Estimates for ideal, clean interfaces

estimated r²SCAN+rVV10 gives Th (100) on a ZrPtGe (100) substrate a work of separation of 3.41 J/m².

estimated r²SCAN+rVV10 predicts that Mo (111) on a LaRh2 (100) substrate has a work of separation of 3.93 J/m².

estimated r²SCAN+rVV10 gives Imm2 Cu2GeTe3(101) on Fm-3m PbSe(111) (remark: this method failed a lab check: work of separation) a work of separation of 0.44 J/m².

estimated r²SCAN+rVV10 predicts that PtGe (001) on a CaHBr (001) substrate (remark: this method failed a lab check: work of separation) has a work of separation of 0.23 J/m².

estimated r²SCAN+rVV10 gives HfTe2 (0001) on a Pd (111) substrate a work of separation of 1.42 J/m².

estimated r²SCAN+rVV10 predicts that ScAl3 (111) on a ZnSe (110) substrate (remark: this method failed a lab check: work of separation) has a work of separation of 0.97 J/m².

estimated r²SCAN+rVV10 gives Nb2B3 (010) on a Mg (10-11) substrate a work of separation of 2.72 J/m².

estimated r²SCAN+rVV10 gives ScSe (100) on a NdSF (001) substrate (remark: this method failed a lab check: work of separation) a work of separation of 1.49 J/m².

estimated r²SCAN+rVV10 predicts that Nb (100) on a HfB2 (11-20) substrate has a work of separation of 4.6 J/m².

estimated r²SCAN+rVV10 gives YB2 (11-20) on a Ta2B (101) substrate a work of separation of 4.09 J/m².

estimated r²SCAN+rVV10 gives PdSi (101) on an AgAuF4 (112) substrate (remark: this method failed a lab check: work of separation) a work of separation of 1.37 J/m².

estimated r²SCAN+rVV10 gives Cu2GeTe3 (010) on a NaN3 (11-20) substrate (remark: this method failed a lab check: work of separation) a work of separation of 0.34 J/m².

estimated r²SCAN+rVV10 gives BaNbO3 (100) on a Pb2OClF (010) substrate (remark: this method failed a lab check: work of separation) a work of separation of 0.72 J/m².

estimated r²SCAN+rVV10 predicts that ZrC (001) with an Y (0001) overlayer (remark: this method has passed no lab check, and failed one on pairs that react) has a work of separation of 2.59 J/m².

estimated r²SCAN+rVV10 predicts that Pt (111) on a Pb2ZrTiO6 (110) [perovskite (100)] substrate (remark: this method failed a lab check: work of separation) has a work of separation of 1.41 J/m².

estimated r²SCAN+rVV10 gives ZnGeP2 (101) on a ZnCN2 (110) substrate a work of separation of 0.73 J/m².

estimated r²SCAN+rVV10 predicts that Pm-3m ScPt3(110) on P-4m2 Ga2AsP(001) [zincblende (100)] (remark: this method failed a lab check: work of separation) has a work of separation of 2.73 J/m².

estimated r²SCAN+rVV10 gives Tm (10-10) on a DyH2 (110) substrate a work of separation of 1.76 J/m².

estimated r²SCAN+rVV10 predicts that Y2C (10-14) on a La3TaO7 (001) substrate (remark: this method failed a lab check: work of separation) has a work of separation of 2.13 J/m².

estimated r²SCAN+rVV10 gives Tc (0001) on a SbI3 (0001) substrate (remark: this method failed a lab check: work of separation) a work of separation of 1.21 J/m².

estimated r²SCAN+rVV10 gives BeAl2O4 (101) with an Ag (111) overlayer (remark: this method failed a lab check: a work of adhesion's change between two substrates) a work of separation of 0.81 J/m².

estimated r²SCAN+rVV10 predicts that Ca4Sb2O (001) on a RbBr (100) substrate has a work of separation of 0.57 J/m².

estimated r²SCAN+rVV10 predicts that Pt3Si (11-1) on a MgAu (110) substrate has a work of separation of 2.72 J/m².

estimated r²SCAN+rVV10 gives Ti3Al (0001) on a GaPO4 (0001) substrate (remark: this method failed a lab check: work of separation) a work of separation of 2.9 J/m².